Neural-network predictions for known or invented materials (not simulated directly)

## pyrochlore terbium digermanate
ML-r2SCAN results
hole DOS mass m<sub>dh</sub>: 8.1 m_0

## K<sub>2</sub>HfGe<sub>2</sub>O<sub>7</sub> (space group C2/c, #15)
ML-r2SCAN results
predicted smallest direct band-gap energy E<sub>g</sub>,dir: 4.66 eV

## Ca(NH<sub>3</sub>)(BH<sub>4</sub>)<sub>2</sub> (space group Pnma, #62)
ML-r2SCAN results
highest long-wavelength LO phonon frequency ω<sub>LO</sub>: 3117 cm-1

## magnesium (0001)/sodium chloride (110) interface
ML-r2SCAN+rVV10 results
remark: this method failed a lab check
equilibrium wetting angle θ<sub>eq</sub>: 122 °